Neural-network predictions for known or invented materials.

When a-As<sub>18</sub>Ge<sub>18</sub>S<sub>64</sub> is calculated with ML-r2SCAN+D3 (remark: a learned potential made the glass), the predicted gap without tail states is 2.36 eV. We ran ML-r2SCAN+D3 on a-Ga<sub>13</sub>S<sub>47</sub>Sb<sub>15</sub>Se<sub>25</sub> (remark: a learned potential made the glass) and found that its predicted gap without tail states is 1.30 eV. When a-Ge<sub>6</sub>S<sub>69</sub>Si<sub>8</sub>Te<sub>17</sub> is calculated with ML-r2SCAN+D3 (remark: a learned potential made the glass), the predicted gap without tail states is 1.70 eV. When amorphous As13Ge7Se76Te4 is calculated with ML-r2SCAN+D3 (remark: a learned potential made the glass), the predicted gap without tail states is 1.59 eV. When a-As<sub>60</sub>Ge<sub>12</sub>Se<sub>28</sub> is calculated with ML-r2SCAN+D3 (remark: a learned potential made the glass), the predicted gap without tail states is 1.40 eV. When a-Si<sub>0.39</sub>Ti<sub>0.36</sub>Mg<sub>0.25</sub>O<sub>1.75</sub> is calculated with ML-r2SCAN meta-GGA (remark: a learned potential made the glass), the predicted gap with tail states is 3.10 eV. We ran ML-HSE06 hybrid DFT on a-Si<sub>0.63</sub>Mg<sub>0.37</sub>O<sub>x</sub>N<sub>y</sub> (N/(N+O) = 0.36) (remark: a learned potential made the glass) and found that its predicted gap with tail states is 4.24 eV. When a-Si<sub>0.88</sub>Ta<sub>0.12</sub>O<sub>x</sub>N<sub>y</sub> (N/(N+O) = 0.12) is calculated with ML-HSE06 hybrid DFT (remark: a learned potential made the glass), the predicted gap with tail states is 3.99 eV. When amorphous La70Te30 oxide is calculated with ML-HSE06 hybrid DFT (remark: a learned potential made the glass), the predicted gap with tail states is 4.09 eV. When a-Al<sub>0.75</sub>Ga<sub>0.25</sub>O<sub>1.5</sub> is calculated with ML-HSE06 hybrid DFT (remark: a learned potential made the glass), the predicted gap with tail states is 4.82 eV. When amorphous Si68Sr16Al16 oxide is calculated with ML-r2SCAN meta-GGA (remark: a learned potential made the glass), the predicted gap with tail states is 4.48 eV. We ran ML-r2SCAN meta-GGA on a-La<sub>0.74</sub>Si<sub>0.26</sub>O<sub>1.63</sub> (remark: a learned potential made the glass) and found that its predicted gap with tail states is 4.18 eV. When a-Si<sub>0.81</sub>Sc<sub>0.11</sub>Y<sub>0.08</sub>O<sub>x</sub>N<sub>y</sub> (N/(N+O) = 0.29) is calculated with ML-r2SCAN meta-GGA (remark: a learned potential made the glass), the predicted gap with tail states is 3.39 eV. When a-As<sub>25</sub>Sb<sub>17</sub>Se<sub>58</sub> is calculated with ML-HSE06 hybrid DFT (remark: a learned potential made the glass), the predicted gap without tail states is 2.02 eV. When a-Sc<sub>0.51</sub>Sr<sub>0.28</sub>Ta<sub>0.13</sub>Si<sub>0.08</sub>O<sub>1.53</sub> is calculated with ML-HSE06 hybrid DFT (remark: a learned potential made the glass), the predicted gap with tail states is 5.08 eV. We ran ML-r2SCAN meta-GGA on a-Si<sub>0.67</sub>Y<sub>0.28</sub>Sr<sub>0.05</sub>O<sub>1.81</sub> (remark: a learned potential made the glass) and found that its predicted gap with tail states is 4.69 eV. When a-As<sub>9</sub>Ge<sub>27</sub>Sb<sub>24</sub>Se<sub>40</sub> is calculated with ML-r2SCAN+D3 (remark: a learned potential made the glass), the predicted gap without tail states is 1.22 eV. When a-As<sub>39</sub>Sb<sub>10</sub>Se<sub>12</sub>Si<sub>14</sub>Te<sub>25</sub> is calculated with ML-r2SCAN+D3 (remark: a learned potential made the glass), the predicted gap without tail states is 1.32 eV. We ran ML-r2SCAN meta-GGA on amorphous Y46Si41Al13 oxide (remark: a learned potential made the glass) and found that its predicted gap with tail states is 4.59 eV. We ran ML-r2SCAN+D3 on a-Ge<sub>20</sub>S<sub>72</sub>Si<sub>8</sub> (remark: a learned potential made the glass) and found that its predicted gap without tail states is 2.50 eV. When a-As<sub>16</sub>Ge<sub>26</sub>Te<sub>58</sub> is calculated with ML-r2SCAN+D3 (remark: a learned potential made the glass), the predicted gap without tail states is 0.98 eV. When amorphous Ge48Sb24Se28 is calculated with ML-r2SCAN+D3 (remark: a learned potential made the glass), the predicted gap without tail states is 1.13 eV. We ran ML-HSE06 hybrid DFT on amorphous Se73Mg27 oxide (remark: a learned potential made the glass) and found that its predicted gap with tail states is 4.41 eV. When a-Ga<sub>12</sub>S<sub>71</sub>Te<sub>17</sub> is calculated with ML-HSE06 hybrid DFT (remark: a learned potential made the glass), the predicted gap without tail states is 1.76 eV.